Machine-learning estimates, not calculations

surrogate HSE06 gives Ag on Hf's site next to Fe on Hf's site in monoclinic HfO2 a binding energy (positive if they attract) (Ag_Hf(0) + Fe_Hf(+1) → Ag_Hf–Fe_Hf(+1)) of 0.41 eV.
ML-estimated HSE06 predicts that Mo substituting for Al and the Y-on-Al substitution side by side in α-Al2O3 has a complex binding energy for total charge 0 of 0.19 eV.
estimated HSE06 predicts that the nearest-neighbour configuration of substitutional Ga on the Mo site and W on the Mo sublattice in 2H-MoS2 (P63/mmc) (remark: shallow levels aren't counted) has a ε(0/-1) referenced to the valence band edge of 0.18 eV.
ML-predicted HSE06 predicts that Hf on Ga's site next to interstitial C in zinc-blende GaAs (remark: shallow levels aren't counted) has a depth of the +1/0 level below the CBM of 0.65 eV.
ML-predicted HSE06 gives a nearest-neighbor pair of a Fe atom at an interstitial site and Zn substituting for C in 3C-SiC a binding energy for Zn_C(+1) + Fe_i(+2) → Zn_C–Fe_i(+3) of 1.42 eV.
ML-estimated HSE06 predicts that Ba substituting for Zr and Si substituting for Zr side by side in monoclinic ZrO2 has a charge-conserving binding energy for Ba_Zr(-2) + Si_Zr(0) → Ba_Zr–Si_Zr(-2) of 1.19 eV.
estimated HSE06 predicts that S on the O sublattice immediately neighbouring one Li atom in place of a host In atom in bixbyite In2O3 (Ia-3) (remark: shallow levels aren't counted) has a thermodynamic 0/-2 level above the valence band of 2.54 eV.
ML-predicted HSE06 gives substitutional Pt on the Si site and an extra Co atom between lattice sites on neighbouring sites in silicon (remark: shallow levels aren't counted) a 0/-1 thermodynamic level (from VBM) of 0.86 eV.